ML estimates for known or invented materials

We ran ML-DFT (r2SCAN) on Ce6Ti6Al9Ga10Ni2 (Immm) and found that its bare plasma frequency ω_pl is 1.45 eV. When V3Cr (P42/nmc) is calculated with ML-DFT (r2SCAN), the bare plasma frequency ω_pl is 5.06 eV. When LiZrNi2Cd2 (P-3m1) is calculated with ML-DFT (r2SCAN), the bare plasma frequency ω_pl is 4.27 eV. When La3Th2N4H (Immm) is calculated with ML-DFT (r2SCAN), the bare plasma frequency ω_pl is 4.30 eV. When NiPtGe2 (Pmc21) is calculated with ML-DFT (r2SCAN), the bare plasma frequency ω_pl is 4.43 eV. We ran ML-r2SCAN+rVV10 on MnSb10Te7 (P-3m1) and found that its bare plasma frequency ω_pl is 1.04 eV. We ran ML-DFT (r2SCAN) on Ti4Zn6Ni6Pt18W3 (Pmma) and found that its bare plasma frequency ω_pl is 2.54 eV. We ran ML-DFT (r2SCAN) on BaCo2Ge2 (I4/mmm) and found that its bare plasma frequency ω_pl is 2.51 eV. When Ca3Ga9Ge2 (P6/mmm) is calculated with ML-DFT (r2SCAN), the bare plasma frequency ω_pl is 5.37 eV. We ran ML-DFT (r2SCAN) on Li3RuIr2In2Sn (Amm2) and found that its bare plasma frequency ω_pl is 3.56 eV. When Mg4Zr9Be4Zn3 (P4332) is calculated with ML-DFT (r2SCAN), the bare plasma frequency ω_pl is 1.66 eV. We ran ML-DFT (r2SCAN) on CoIn5 (Cmmm) and found that its bare plasma frequency ω_pl is 4.62 eV.